Q: What does ML-HSE06 give for a Li-on-Sr substitution in AlGa₇La₄O₃₀Sr₁₂ (P3₂) (remark: further charges may be stable)?
A: The acceptor ionization energy (0/1−) is 0.83 eV.

Task: estimate the ML-r²SCAN with HSE06 band edges result for a native F interstitial in AsF₇Pb (P-1) (remark: further charges may be stable).
Answer: acceptor ionization energy (0/1−) 1.85 eV

Task: estimate the ML-HSE06 result for a Li-on-Zn substitution in kesterite Ag₂SnTe₄Zn (remark: further charges may be stable).
Answer: acceptor ionization energy (0/1−) 0.04 eV

Q: What does ML-DD-RSH-CAM give for O vacancy in Y3ScO6 (Cmc21) (remark: further charges may be stable)?
A: The acceptor ionization energy (0/1−) is 5.98 eV.

Q: What does ML-DD-RSH-CAM give for Te on Hg's site in Cd3HgTe4 (P-43m) (remark: further charges may be stable)?
A: The acceptor ionization energy (0/1−) is 1.34 eV.

Task: estimate the ML-HSE06 result for V on Sn's site in Cd2SnSiP4 (I-4) (remark: further charges may be stable).
Answer: acceptor ionization energy (0/1−) 0.55 eV

Task: estimate the ML-DD-RSH-CAM result for a missing Ag atom in Ag₆GeHf₃S₁₂Sn₂ (Pmn2₁) (remark: further charges may be stable).
Answer: acceptor ionization energy (0/1−) 0.04 eV

Q: What does ML-r²SCAN with HSE06 band edges give for a S-on-N substitution in strontium cyanate (R3c) (remark: further charges may be stable)?
A: The acceptor ionization energy (0/1−) is 5.00 eV.

Task: estimate the ML-r²SCAN+rVV10 with HSE06 band edges result for a N-on-S substitution in hafnium(IV) sulfide (P6₃/mmc) (remark: further charges may be stable).
Answer: acceptor ionization energy (0/1−) 0.08 eV

Q: What does ML-r²SCAN+rVV10 with HSE06 band edges give for a Si-on-Sb substitution in As₇Ga₈Sb (F-43m) (remark: further charges may be stable)?
A: The acceptor ionization energy (0/1−) is 0.01 eV.

Q: What does ML-r²SCAN+rVV10 with HSE06 band edges give for Si on P's site in Fr2CsK6Ag9Bi4P2 (P4/nmm) (remark: further charges may be stable)?
A: The acceptor ionization energy (0/1−) is 0.39 eV.

Q: What does ML-DD-RSH-CAM give for a C-on-Bi substitution in BiS₂SeY (R3m) (remark: further charges may be stable)?
A: The acceptor ionization energy (0/1−) is 0.63 eV.

Q: What does ML-r²SCAN with HSE06 band edges give for a Li-on-Zn substitution in As₄BeGe₂Zn (I-4) (remark: further charges may be stable)?
A: The acceptor ionization energy (0/1−) is 0.02 eV.

Task: estimate the ML-r²SCAN with HSE06 band edges result for a native Bi interstitial in BiCsZn (Cmcm) (remark: further charges may be stable).
Answer: acceptor ionization energy (0/1−) 0.48 eV

Q: What does ML-r²SCAN with HSE06 band edges give for an Al-on-C substitution in C₃CsN₃Se₃ (C2/c) (remark: further charges may be stable)?
A: The acceptor ionization energy (0/1−) is 1.13 eV.

Q: What does ML-HSE06 give for interstitial O in GeRuSiO6 (P-31m) (remark: further charges may be stable)?
A: The acceptor ionization energy (0/1−) is 1.91 eV.